The room-temperature ML-estimated enthalpy of formation of CeMo2 comes to -0.02 eV/atom.